# Values estimated by a neural network for possibly hypothetical materials

| formula | space group | system | theory | occupied surface-state energy referenced to the valence band top [eV] |
|---|---|---|---|---|
| CoAlF₅ | Immm | (010) facet | ML-r²SCAN+U | 0.435 |
| SrZr(AsO₄)₂ | I-4m2 | (100) facet | ML-r2SCAN meta-GGA | 0.505 |
| Zn3(PaO4)2 | P21/c | (010) surface | ML-r²SCAN+U | 0.230 |
| Ba(BH₄)₂ | Fddd | (001) facet | ML-r2SCAN meta-GGA | 0.269 |
| C₁₂H₆O₄S₄ | P2₁/c | (010) facet | ML-r2SCAN meta-GGA | 0.162 |
| Ba₉Sb₂As₃P | Pnma | (010) facet | ML-r²SCAN+rVV10 | 0.188 |
| Ga₃CrO₆ | Amm2 | (110) facet | ML-r²SCAN+U | 0.258 |
| Gd2O3 | Pnma | (100) surface | ML-r2SCAN meta-GGA | 0.177 |